Compound & Space group & System & Functional & Remark & Result \\
\hline
Mg2NbN3 & C2/c & calculated at 300 K & ML-r2SCAN & - & κ_lat without phonon-isotope scattering 21 W/(m·K) \\
NaPb2ReO6 & I-42m & - & ML-HSE06 & - & optical dielectric constant 4.3 \\
(100)-oriented KGdHfO4 surface & Pbcm & from the bulk band edges & ML-HSE06 & - & ionisation energy 4.6 eV \\
a-Si–Zr–Al–O (29.8 at.% Si, 2.7 at.% Zr, 1 at.% Al and 66.5 at.% O) & - & - & ML-r2SCAN & a learned potential made the glass & low-frequency dielectric constant 4.4 \\
double perovskite lanthanum zinc titanate & - & point defect Nb_Ti & ML-r²SCAN with HSE06 band edges & further charges may be stable & E(+1/0) - E_VBM 3.9 eV \\
BiHgO2Br & C2/c & - & ML-r²SCAN+D4 & - & predicted E_gap 2.5 eV \\
BaCoOs3Pb & I-4m2 & - & ML-r2SCAN & - & electron-phonon resistivity at 300 K 84 uOhm cm \\
AsH4C7S6 & C2/c & - & ML-HSE06 & - & predicted E_gap 0.4 eV \\
Th6PtAs4 & C2/m & - & ML-r²SCAN+rVV10 & - & bulk modulus B 101 GPa \\
CsGdP4O12 & P21/c & - & ML-r²SCAN+rVV10 & - & me* 43 m0 \\
In0.0625Al0.9375As0.3125Sb0.6875–AlAs heterointerface, strained to In0.625Al0.375As (001) & - & - & ML-HSE06 + spin-orbit coupling & this method failed a lab check & barrier height for holes going from In0.0625Al0.9375As0.3125Sb0.6875 to AlAs 0.6 eV \\
BaMg2S3 & P-3m1 & point defect Al_Mg & ML-HSE06 & further charges may be stable & E(+1/0) - E_VBM 2.8 eV \\
Ga4SbP3 & Amm2 & - & ML-r2SCAN & - & ε_elec from r2SCAN 11 \\
Al2TiO5 & C2/c & - & ML-r2SCAN & - & hole mass 2.3 m0 \\
(100)-oriented ThRu2P2 surface & P4/nmm & - & ML-RPBE & - & DFT (RPBE) adsorption energy for H* -0.7 eV \\
ZrV2SnC2 & Cmcm & - & ML-r2SCAN & - & predicted E_gap 0.0 eV \\